- Sr24In8NiPd3 (space group P-62m), (10-11)-oriented surface: ML-RPBE H adsorption energy (RPBE) -0.60 eV
- CsTaI6 (space group C2/c), (1 1 -1)-oriented surface: ML-RPBE Cl adsorption energy (RPBE) 0.44 eV
- V6IrGa (space group Pm-3), (1 0 0)-oriented surface: ML-RPBE C adsorption energy (RPBE) 0.73 eV
- Sm2Ho2GaSiPt4 (space group P1), (1 0 1)-oriented surface: ML-RPBE O adsorption energy (RPBE) -1.87 eV
- ScMnC2 (space group Amm2), (1 2 0)-oriented surface: ML-RPBE adsorption energy of CH3 calculated with the RPBE functional 0.07 eV
- TiNiGe (space group P-62m), (11-21) surface: ML-BEEF-vdW, on RPBE's structures energy of adsorption E_ad of oxygen at the BEEF-vdW level -1.96 eV
- YbB2C (space group P42/mbc), (001) surface: an ML model of the study of adsorption in HSE06+D4 (starting from r2SCAN's structures) H adsorption energy (HSE06+D4) -1.07 eV
- Ru5MgAl6 (space group Immm), (013) surface: ML-RPBE C adsorption energy (RPBE) 1.80 eV
- Ga2Ge2TeSe (space group P2/c), (0 1 0)-oriented surface: an ML model of the study of adsorption in HSE06+D4 (starting from r2SCAN+rVV10's structures) S adsorption energy (HSE06+D4) 0.13 eV
- Bi2Cu2InO4Te2 (space group I4/mmm), (0 0 1)-oriented surface: ML-RPBE adsorption energy of COOH calculated with the RPBE functional 0.12 eV
- Mo3Ta (space group Fm-3m), (1 1 0)-oriented surface: ML-RPBE adsorption energy of CO calculated with the RPBE functional -1.73 eV
- Nd3Cr4Sn4 (space group Immm), (0 1 1)-oriented surface: ML-RPBE N adsorption energy (RPBE) -0.47 eV
- Rh2Be2Zn (space group I4/mmm), (1 1 0)-oriented surface: ML-RPBE O adsorption energy (RPBE) -0.44 eV
- Sc5GaSi2 (space group I4/mcm), (1 0 1)-oriented surface: an ML model of the study of adsorption in HSE06 (starting from r2SCAN+rVV10's structures) E_ads of CO (HSE06) -3.09 eV
- CaLaNiIr (space group Imm2), (0 1 7)-oriented surface: ML-RPBE Cl adsorption energy (RPBE) -2.48 eV
- Cd2Al2Te5 (space group Pm), (1 0 -1)-oriented surface: an ML model of the study of adsorption in HSE06 (starting from r2SCAN+rVV10's structures) E_ad of S using HSE06 0.16 eV